Estimates, from a fitted model

# ML-estimated elastic stiffness c_44 [GPa]; ML-estimated formation enthalpy [eV/atom]; ML-estimated elastic modulus E [GPa]
Mg0.53Cd0.47O 78 -2.21 190
ordered Sn0.5Si0.5O2 75 -2.50 200
GdO3Ru 70 -2.48 180
OSb2Sr4 26.9 -1.72 69
K6O6Te 15.4 -1.68 43
Cu1.8Co0.2O 15.0 -0.64 36
EuO0.8S0.2 45.5 -3.04 120
Dy2Zr2O7 92 -3.83 230